At the ML-r²SCAN level, PrSc2SiP7 in C2, monoclinic shows a largest longitudinal e of 0.5 C/m².
According to ML-r²SCAN, Sc3AuGe5 in P-62m has a longitudinal sound speed of 4.4 km/s.